{"formula": "tetragonal Sr5Na2F12", "sg": "I-4", "xc": "ML-DFT (r2SCAN)", "r2SCAN-calculated gap in the absence of spin-orbit effects [eV]": 7.5}
{"formula": "monoclinic Zn2VO3(SbO4)", "sg": "Cm", "xc": "ML-DFT (r2SCAN)", "r2SCAN-calculated gap in the absence of spin-orbit effects [eV]": 2.6}
{"formula": "triclinic BiAl2GaS6", "sg": "P-1", "xc": "ML-DFT (r2SCAN)", "r2SCAN-calculated gap in the absence of spin-orbit effects [eV]": 2.3}
{"formula": "monoclinic Ca3CdBr2Cl6", "sg": "C2/m", "xc": "ML-DFT (r2SCAN)", "r2SCAN-calculated gap in the absence of spin-orbit effects [eV]": 4.6}
{"formula": "orthorhombic Rb2MoO2F4", "sg": "Ama2", "xc": "ML-DFT (r2SCAN)", "r2SCAN-calculated gap in the absence of spin-orbit effects [eV]": 3.9}
{"formula": "monoclinic Ca2IrSbO6", "sg": "P2_1/c", "xc": "ML-DFT (r2SCAN)", "r2SCAN-calculated gap in the absence of spin-orbit effects [eV]": 1.3}
{"formula": "trigonal KRbPb2As2", "sg": "P3m1", "xc": "ML-DFT (r2SCAN)", "r2SCAN-calculated gap in the absence of spin-orbit effects [eV]": 0.6}
{"formula": "triclinic C32H18F4", "sg": "P-1", "xc": "ML-DFT (r2SCAN)", "r2SCAN-calculated gap in the absence of spin-orbit effects [eV]": 1.8}
{"formula": "monoclinic YV3O9", "sg": "C2/c", "xc": "ML-DFT (r2SCAN)", "r2SCAN-calculated gap in the absence of spin-orbit effects [eV]": 3.1}
{"formula": "trigonal ScAg2InO4", "sg": "P-3m1", "xc": "ML-DFT (r2SCAN)", "r2SCAN-calculated gap in the absence of spin-orbit effects [eV]": 1.4}
{"formula": "monoclinic C11H13IN2O2", "sg": "P2_1", "xc": "ML-DFT (r2SCAN)", "r2SCAN-calculated gap in the absence of spin-orbit effects [eV]": 3.4}
{"formula": "YSeI", "sg": "P3m1", "xc": "ML-DFT (r2SCAN)", "r2SCAN-calculated gap in the absence of spin-orbit effects [eV]": 2.5}
{"formula": "monoclinic CsYSnSe3", "sg": "P2_1/m", "xc": "ML-DFT (r2SCAN)", "r2SCAN-calculated gap in the absence of spin-orbit effects [eV]": 1.2}
{"formula": "BiSb7Au8Se21S3", "sg": "C2/c", "xc": "ML-DFT (r2SCAN)", "r2SCAN-calculated gap in the absence of spin-orbit effects [eV]": 0.7}
{"formula": "orthorhombic (PH4)2MgF4", "sg": "Imma", "xc": "ML-DFT (r2SCAN)", "r2SCAN-calculated gap in the absence of spin-orbit effects [eV]": 7.0}
{"formula": "triclinic C15H13NO7S", "sg": "P-1", "xc": "ML-DFT (r2SCAN)", "r2SCAN-calculated gap in the absence of spin-orbit effects [eV]": 2.3}